Approximate values: calculated results with some random noise added.

Entry for Sb$_{Ge}$–Sb$_{Ge}$ in Ge: approximate r2SCAN transition level above valence band (+2/0) = about 0.6 eV.
Going by approximate HSE06, the transition level above valence band (-1/-2) for B on Mg's site next to Na on Mg's site in MgO (Fm-3m) should be 6.55 eV.
Within approximate HSE06, the transition level above valence band (+2/0) for Si$_{C}$–O$_{C}$ in 4H-SiC comes to 1.85 eV.
Density functional theory with approximate PBE0 puts the transition level above valence band (0/-1) for Li$_{Zn}$–Li$_{Zn}$ in ZnO at about 0.3 eV.
Approximate HSE06 | V$_{O}$–Hf$_{Si}$ in alpha-quartz SiO$_2$ (remark: Hf_Si–v_O(+2) may not be converged) | transition level above valence band (+2/0) | about 3.1 eV
The approximate r2SCAN number for the transition level above valence band (+1/0) of S$_{C}$–O$_{C}$ in cubic diamond (C) (remark: O_C–S_C(0) has rearranged away from the named sites) is about 1.85 eV.
Approximate HSE06 transition level above valence band (0/-1) for Be vacancy in wurtzite BeO (P63mc): about 1.65 eV.
The entry for Zr on Si's site next to interstitial H in alpha-quartz SiO2 (P3221) records the approximate HSE06 transition level above valence band (+1/-1) as about 4.3 eV.
The approximate HSE06 value of the transition level above valence band (+1/-1) for H$_{i}$–V$_{O}$ in beta-Ga$_2$O$_3$ (C2/m, No. 12) (remark: the atom fills the vacancy; at or just beyond a band edge in HSE06) is 4.54 eV.
In approximate r2SCAN, the transition level above valence band (+1/0) associated with a vacancy of O next to a vacancy of O in rutile GeO2 (P42/mnm) is about 1.93 eV.
